Estimated by a model fitted to DFT

[ML-estimated r2SCAN+rVV10] Rh(111)/Ta-terminated Ta2B(001) (CuAl2 structure) (remark: this method has passed no lab check, and failed one on pairs that react): work of separation = 6.09 J/m²